ML estimates for known or invented materials

* InBi5Sb in No. 121: ML-r2SCAN bulk modulus B 34.2 GPa